The following values are all machine-learning estimates of the named functional's results, rather than calculations or measurements. Some random noise has been added.

The ML-estimated HSE06 prediction for the association energy (positive = bound) for neutral defects of Au on Ge's site next to C on Si's site in zinc-blende SiGe (F-43m, an ordered alloy) is -0.1 eV.
Entry for the oxygen–oxygen complex (OGe–OGe) in Ge: ML-estimated HSE06 complex binding energy (neutral pair from neutral constituents, positive means attraction) = 1.2 eV.
ML-estimated HSE06 | a vacancy decorated with two Bi and one Te on adjacent substitutional sites in diamond-cubic Ge (Fd-3m) | total complex binding energy (summed formation energies of the neutral constituents minus that of the neutral cluster) | 5.8 eV
We report the ML-estimated HSE06 total vacancy-dopant binding energy for a monovacancy with one P and one Al substituted in its first shell in α-Ge (remark: all defects neutral) as 2.18 eV.
The table lists the ML-estimated r2SCAN relaxed interfacial work of separation for Ni(111) on α-silicon nitride-structured Si3N4(0001) with 1.3e15 atoms/cm² of fluorine where the two meet (remark: not checked against measurements) as 1.3 J m⁻².
Turning to a layer of Cu(001) on a substrate of V-terminated V2AlC(0001) with 6.0e14 atoms/cm² of carbon sandwiched between them (remark: this method has passed no lab check, and failed one on pairs that react), the ML-estimated r2SCAN+rVV10 work of separation amounts to about 4.1 J m⁻².
The table lists the ML-estimated HSE06 binding energy (positive if they attract) (between neutral defects) for a defect pair of Se on the Si site and Sc on the Ge site (Se(Si)–Sc(Ge)) in zinc blende SiGe (No. 216, atomically ordered alloy) as 2.5 eV.
Property: impurity-modified work of separation; system: the interface between Pb(111) and NaCl(110) containing boron at 3.7 atoms per nm² (remark: this method failed a lab check: a work of adhesion's change between two substrates); ML-estimated r2SCAN+rVV10 value: 0.3 J m⁻².
For the pair binding energy (neutral pair from neutral constituents, > 0 is attractive) for C on Si's site next to interstitial Pd in zinc-blende SiGe (F-43m, an ordered alloy), the ML-estimated HSE06 value is 0.53 eV.
The complex binding energy for neutral pair from neutral constituents (positive = bound) obtained with ML-estimated HSE06 for the Au–Ba complex (AuGa–BaGa) in CuAu-type In0.5Ga0.5As (compositionally ordered alloy) is about 0.8 eV.
